Surrogate-model predictions

Q: What does surrogate HSE06 give for As_i diffusion in tetragonal zirconia (charge state +5)?
A: The migration barrier is 2.73 eV.

Q: What does ML-predicted r2SCAN give for Zr_i diffusion in bulk 2H-tungsten disulfide (charge state +4)?
A: The migration barrier is 1.46 eV.